Estimates only: a machine-learned model predicted what each named method would give, and no value below is a calculation or measurement. Some random noise has been added.

For an overlayer of Rh(001) on In2O3(110) (bixbyite type) with oxygen at a dose of 5.5e14 cm^-2 at the buried interface (remark: not checked against measurements), we find the estimated r²SCAN work of separation after relaxation to be 0.9 J/m².
For Ir(001) on Ga2O3(100) (β-gallia type) with an amount of oxygen equivalent to 0.78 ML where the two meet (remark: not checked against measurements), we find the estimated r²SCAN film-substrate work of separation (including relaxation, with the impurity remaining on the surface where it is more stable) to be 0.2 J/m².
Evaluating the interfacial dopant segregation energy for the Al_Si substitutional defect at the boundary between Si(100) and a film of Ni2Ga3 (remark: an idealized interface) with estimated r²SCAN gives -1.68 eV.
Evaluating the impurity-modified work of separation for a film of Ta(110) on BaO-terminated cubic perovskite-type BaTiO3(001) with 1.1e15 nitrogen atoms per square centimetre at the interface (remark: this method failed a lab check: a work of adhesion's change between two substrates) with estimated r²SCAN+rVV10 gives 1.1 J/m².
Going by estimated r²SCAN, the relaxed work of separation (cost per unit area of detaching the film, with the impurity on the more favourable face) for TaN-terminated ε-Fe2N-type Ta2N(-12-11) coated with Sb(0001), with 7.8e14 hydrogen atoms per square centimetre at the boundary (remark: not checked against measurements) should be 0.42 J/m².
Applied to a film of Ca(001) on Ga2O3(100) (β-gallia type) with 2.3 atoms of chlorine per square nanometre at the interface (remark: this method failed a lab check: a work of adhesion's change between two substrates), estimated r²SCAN+rVV10 gives the work of adhesion (energy per area to part the interface into relaxed surfaces, leaving the impurity where the energy is lower) as 1.42 J/m².
In this work, the segregation energy per dopant atom for the antimony-on-Ge substitution placed at the TaSi2-on-Ge(111) interface (remark: an idealized interface) at the estimated r²SCAN level is about -0.8 eV.
Result for a layer of NiAl(110) on a substrate of ζ-Fe2N-type Mo2C(111) with 6.1 atoms of silicon per square nanometre sandwiched between them (remark: this method has passed no lab check, and failed one on pairs that react), estimated r²SCAN+rVV10 level, interfacial work of separation: 2.7 J/m².
In estimated HSE06, the defect binding energy (pair and separate parts all uncharged, positive means bound) associated with an adsorbed sulfur atom and substitutional scandium on the W site on neighbouring sites in 1L-WSe2 is about 1.1 eV.
The value we adopt for the estimated HSE06 binding energy (positive if they attract) (between neutral defects) of a pair made of a vanadium interstitial defect and a substitutional P impurity at the Ge site in rutile GeO$_{2}$ is 2.01 eV.
The estimated HSE06 prediction for the binding energy of the added interstitial of a vacancy with three Bi on neighbouring lattice sites in diamond-cubic Ge with a single boron interstitial attached (remark: all defects neutral) is 3.0 eV.
